Surrogate-model predictions

* Hf₃Ge₂ (110) deposited on NaBr (110): ML-predicted r2SCAN+rVV10 (remark: this method failed a lab check: work of separation) work of separation 0.74 J/m²
* ε-GaSe (0001) deposited on RbLuSe₂ (101̄4): ML-predicted r2SCAN+rVV10 work of separation 0.27 J/m²
* Ca (001) on top of ZrO₂ (001) (baddeleyite type): ML-predicted r2SCAN+rVV10 (remark: this method failed a lab check: a work of adhesion's change between two substrates) work of separation 1.67 J/m²
* HgCdO₂ (010) deposited on SrZnO₂ (001): ML-predicted r2SCAN+rVV10 work of separation 1.46 J/m²
* TaMoN (001) deposited on HgCdO₂ (010): ML-predicted r2SCAN+rVV10 (remark: this method failed a lab check: work of separation) work of separation 2.21 J/m²
* RhTe (101̄1) deposited on KDyS₂ (0001): ML-predicted r2SCAN+rVV10 (remark: this method failed a lab check: work of separation) work of separation 0.41 J/m²
* Na (110) on top of TiO₂ (110) (rutile type): ML-predicted r2SCAN+rVV10 (remark: this method failed a lab check: a work of adhesion's change between two substrates) work of separation 1.61 J/m²
* RhSi (110) deposited on NbPd₃ (001): ML-predicted r2SCAN+rVV10 work of separation 3.99 J/m²
* BaTe₂ (100) deposited on Ag₂BaS₂ (0001): ML-predicted r2SCAN+rVV10 work of separation 0.71 J/m²
* TaAs (103) deposited on Pd₂₀Te₇ (112̄0): ML-predicted r2SCAN+rVV10 work of separation 1.92 J/m²
* Pd(001) on Ti-ended PbTiO3(100) (tetragonal perovskite structure): ML-predicted r2SCAN+rVV10 (remark: this method failed a lab check: a work of adhesion's change between two substrates) work of separation 1.4 J/m²
* R-3m Pt2Te3(0001) on P6/mmm YSi2(10-11): ML-predicted r2SCAN+rVV10 work of separation 0.63 J/m²